We used a machine-learned model to estimate what the named method would give for every value below; these are not calculations or measurements. Some random noise has been added.

The surrogate r2SCAN value of the dopant segregation energy (best interface site relative to the semiconductor interior, negative if the interface is preferred) for the In-on-Si substitution at the interface of Hf2Ga3 (relaxed from COD 1522706) on Si(110) (remark: an idealized interface) is about -2.0 eV.
The value we adopt for the surrogate r2SCAN segregation energy (negative when the best interface site is more stable than a site inside the semiconductor) of P occupying one Si site at the BaGe6/Si(001) interface (remark: an idealized interface) is about -1.5 eV.
For one Fe atom in an interstitial position in the interfacial region of amorphous SiO1.22N0.52/SiGe(001) (remark: an idealized interface; a learned potential made the glass), the surrogate r2SCAN segregation energy per dopant atom is -0.8 eV.
Turning to the Ge_Si substitutional defect at an interface site in the Ni3Ge/Si(001) stack (remark: an idealized interface), the surrogate r2SCAN segregation energy amounts to 0.13 eV.
Going by surrogate r2SCAN, the segregation energy (best interface site versus semiconductor bulk, negative values favour pile-up) for an interstitial Cl atom in the interfacial region of NiSi (MnP type)/Ge(111) (remark: an idealized interface) should be about -3.4 eV.
Q: What is the surrogate r2SCAN segregation energy (dopant energy at the best interface site minus that inside the semiconductor) for the NiP3/Si(110) heterointerface hosting the Ga_Si substitutional defect (remark: an idealized interface)? A: -0.8 eV.
Surrogate r2SCAN puts the segregation energy (dopant energy at the best interface site minus that inside the semiconductor) for one Cl atom in an interstitial position at the interface between Re and Ge(110) (remark: an idealized interface) at -2.9 eV.
The surrogate r2SCAN number for the bulk-to-interface transfer energy (dopant energy at the best interface site minus that in the semiconductor) of interstitial Nb sitting between the amorphous Al0.6Hf0.4O1.7 film and the SiGe(001) surface (remark: an idealized interface; a learned potential made the glass) is -0.3 eV.
Property: interface segregation energy; system: the Ti5Sn3/Si(111) interface with one Sb atom in place of a host Si atom (remark: an idealized interface); surrogate r2SCAN value: -0.76 eV.
The short answer is that the surrogate r2SCAN interface segregation energy (referenced to the dopant inside the semiconductor, negative if the best interface site attracts it) for an interface between LaZn5 and Ge(001) containing substitutional S on the Ge site (remark: an idealized interface) is -3.37 eV.
In the case of Lu5Si3 on Si(001) with an extra Cr atom between lattice sites at the interface (remark: an idealized interface), the interface segregation energy (lowest-energy interface site minus semiconductor bulk site) from surrogate r2SCAN is -2.6 eV.
For one In atom in place of a host Si atom at the interface that SiGe(110) forms with Pd (fcc) (remark: an idealized interface), surrogate r2SCAN gives the minimum segregation energy (interface minus semiconductor interior, at the most favourable site) as -1.5 eV.
For a system consisting of substitutional Ge at the plane of contact between TiB and Si(110) (remark: an idealized interface), the surrogate r2SCAN solute segregation energy (energy with the dopant at its preferred interface site less that with it in the semiconductor) is about 0.03 eV.
Density functional theory with surrogate r2SCAN puts the bulk-to-interface transfer energy (dopant energy at the best interface site minus that in the semiconductor) for one Au atom in an interstitial position where EuSi2 meets SiGe(001) (remark: an idealized interface) at about -3.31 eV.
This section concerns substitutional Zn on the Si site where YTe (relaxed from COD 9008769) meets Si(111) (remark: an idealized interface), whose minimum segregation energy (interface minus semiconductor interior, at the most favourable site) in surrogate r2SCAN is about -1.4 eV.
System: an interstitial Zr atom sitting between the PdGe film and the Si(111) surface (remark: an idealized interface); functional: surrogate r2SCAN; solute segregation energy (energy with the dopant at its preferred interface site less that with it in the semiconductor): -1.8 eV.
Result for the Zn_i defect at an interface site in the Ca5Ge3/Si(001) stack (remark: an idealized interface), surrogate r2SCAN level, bulk-to-interface segregation energy: about -1.58 eV.
